Surrogate-model predictions

compound & functional & remark & work of separation [J/m^2] \\
\hline
ZrN(100) grown on CsPbF3(100) & ML-predicted r2SCAN+rVV10 & this method failed a lab check: work of separation & 1.47 \\
Pm-3m BaNbO3(111) on Pbca HfO2(011) & ML-predicted r2SCAN+rVV10 & this method failed a lab check: work of separation & 2.13 \\
Fd-3m Ge(111) on P63mc CdS(0001)B & ML-predicted r2SCAN+rVV10 & - & 1.36 \\
CuGaSe2(110) grown on RuGa2(010) & ML-predicted r2SCAN+rVV10 & - & 1.34 \\
TaGe2(0001) grown on ScNi2(111) & ML-predicted r2SCAN+rVV10 & - & 4.26 \\
Cmc21 Bi2GeO5(110) on P-43m Cu3NbSe4(110) & ML-predicted r2SCAN+rVV10 & - & 0.94 \\
Im-3m Nb(110) on P4/mmm MnPt(110) & ML-predicted r2SCAN+rVV10 & - & 4.34 \\
NiSb(10-10) grown on CoSi2(110) & ML-predicted r2SCAN+rVV10 & - & 1.79 \\
Ac(111) grown on Cr3C(010) & ML-predicted r2SCAN+rVV10 & - & 3.22 \\
HfW2(100) grown on SrSb2O6(10-12) & ML-predicted r2SCAN+rVV10 & this method failed a lab check: work of separation & 3.99 \\
Ru(0001) on B-ended Mo2B(001) (CuAl2 structure) & ML-predicted r2SCAN+rVV10 & this method has passed no lab check, and failed one on pairs that react & 5.05 \\
V(110) grown on LaOF(100) & ML-predicted r2SCAN+rVV10 & this method failed a lab check: work of separation & 1.72 \\